Machine-learning estimates for materials that may not exist (not simulated directly)

ML-r2SCAN meta-GGA predicts that Li3Ga3Si4Se6S6 [Pmc21] (at 300 K) has an isotopically pure κ$_{ph}$ of 4.0 W/mK. an ML model of a dielectric-dependent hybrid + spin-orbit coupling gives the LaIn$_{0.25}$Lu$_{0.75}$O$_{3}$/LaScO$_{3}$ heterojunction (substrate: SrTiO$_{3}$(001)) (remark: this method failed a lab check) a valence band lineup (LaIn$_{0.25}$Lu$_{0.75}$O$_{3}$ measured from LaScO$_{3}$) of 0.45 eV. ML-HSE06 hybrid DFT gives P-site O in tetragonal MgSiP$_{2}$ [I-42d] (remark: further charges may be stable) a (-/0) acceptor level above the valence band of 1.60 eV. ML-r2SCAN+rVV10 with HSE06 band edges predicts that a cubic KBr(110)/cubic YN(100) heterostructure, fit 2 has a valence band lineup (KBr measured from YN) of -3.14 eV.